Formula & Symmetry & Functional & Abbe's number \\
\hline
CaAlON & P3m1 & ML-r²SCAN shifted to the HSE06 gap & 31 \\
RbNaY2Br8 & P2/m & ML-r²SCAN+rVV10 shifted to the HSE06 gap & 28 \\
C8H8Cl3As3O4S2 & P-1 & ML-r²SCAN+rVV10 shifted to the HSE06 gap & 16 \\
CaH2Se2O8 & P21/c & ML-r²SCAN shifted to the HSE06 gap & 55 \\